# Output of a DFT surrogate for possibly hypothetical materials

YLuO3/SrZr0.25Ti0.75O3 heterojunction, (001) orientation, at the in-plane lattice constant of NaTa0.75Sb0.25O3 | an ML model of a dielectric-dependent hybrid + spin-orbit coupling (remark: this method failed a lab check) | barrier height for electrons going from the first layer to the second layer -3.13 eV
Ba3Au2Zn (space group #65) | ML-r2SCAN | shear modulus μ 13.8 GPa
BaAu4Al8Si (space group #99) | ML-r2SCAN | bulk modulus B0 95 GPa
Ni3GeO6 (space group #148) | ML-r2SCAN+U (remark: without LO-TO splitting) | maximum zone-center phonon frequency (no LO-TO splitting) 711 cm^-1
CsAsP2O8 (space group #147), sodium interstitial (Na_i), growth conditions giving the lowest defect formation energy | ML-r2SCAN with HSE06 band edges (remark: further charges may be stable) | defect formation enthalpy with the Fermi energy at midgap 0.61 eV
In0.875Ga0.125As0.8125P0.1875/InP heterojunction, (001) orientation, at the in-plane lattice constant of InP | ML-HSE06 + spin-orbit coupling (remark: this method failed a lab check) | barrier height for electrons going from the first layer to the second layer 0.37 eV
FeZnSe4 (space group #10) | ML-HSE06 | estimated energy gap 0.00 eV
Zr4AlIn5NiRu6 (space group P3m1) | ML-r2SCAN | estimated energy gap 0.00 eV
Zr2VAl3 (space group #123), (112) surface plane | ML-r2SCAN | E_surf 1.75 J m-2
InGaSb (In fraction 0.1875)/InAs heterojunction, (001) orientation, at the in-plane lattice constant of Zn0.125Cd0.875Se | ML-HSE06 + spin-orbit coupling (remark: this method failed a lab check) | barrier height for holes going from the first layer to the second layer 0.73 eV
amorphous Ge41Si19Sb20Te20 | ML-r2SCAN with HSE06's shift (remark: a learned potential made the glass; this method failed a lab check) | estimated Tauc band gap 0.40 eV
monolayer SnSe2 on MoSi2(110) | ML-r2SCAN+rVV10 with HSE06 band edges (remark: this method failed a lab check) | electron Schottky barrier 0.10 eV
BiOBr (bismuth(III) oxybromide) (space group #62), (001) surface plane, from the bulk band edges | ML-r2SCAN+rVV10 | valence band maximum below the vacuum level 7.30 eV
RhAlO4 (space group Cmmm) | ML-r2SCAN | estimated energy gap 0.00 eV
amorphous Ti72Si21Mg7 oxide | ML-r2SCAN (remark: a learned potential made the glass) | ε(0) 18.9
LuTaO4 (lutetium orthotantalate) (space group #60), interstitial oxygen (O_i) | an ML model of the study of a defect (r2SCAN, against HSE06's band edges) (remark: further charges may be stable) | ΔHf of the defect at EF = E_VBM + Eg/2 in its most favorable growth limit 2.35 eV